Machine-learning estimates, not calculations

1. HfO2 (Pca21), oxygen vacancy paired with an extra, interstitial cobalt atom: surrogate HSE06 (remark: shallow levels aren't counted) +4/+3 level relative to the VBM 2.15 eV